Learned estimates of DFT results.

ML-r²SCAN run on intermetallic La3Fe2PtRh9 [P63mc], neutral rhodium vacancy (VRh), Rh-rich chemical potentials finished: E_f = 0.99 eV
ML-r²SCAN run on stack with a mixed oxide of tungsten (75%) and beryllium (25%) between amorphous SiO2 and amorphous HfO2 (remark: a learned potential made the glass; this method failed a lab check; the HfO2 is largely crystalline) finished: threshold voltage shift = -0.082 V
ML-r²SCAN run on crystalline PtRe electrode on ZrO2 (remark: a learned potential made the glass) finished: unrelaxed work of adhesion = 2.28 J m⁻²
ML-r²SCAN run on V3Al on amorphous Al2O3 (remark: a learned potential made the glass) finished: unrelaxed work of adhesion = 2.00 J m⁻²
ML-r2SCAN with HSE06 band edges run on Rb2MoS3 (rubidium molybdenum sulfide) [P-1], antisite sulfur on the rubidium sublattice (SRb) (remark: further charges may be stable) finished: (0/−) acceptor level above the valence band = 0.85 eV
ML-HSE run on Zn3CrFe3P6O24 [Cc] finished: predicted electronic band gap = 2.76 eV
ML-r2SCANh run on Ag16Cd7SnSi8Se24S8 [Cm] finished: predicted electronic band gap = 1.46 eV
ML-r²SCAN run on a-Si0.87Sc0.13O1.685N0.167 (remark: a learned potential made the glass) finished: predicted energy gap including band tails = 3.80 eV